Surrogate-model predictions

HfO2 [Pca21], W on the Hf sublattice directly beside Sc at a site normally held by Hf / ML-HSE06 / binding energy, neutral complex from neutral partners: 3 eV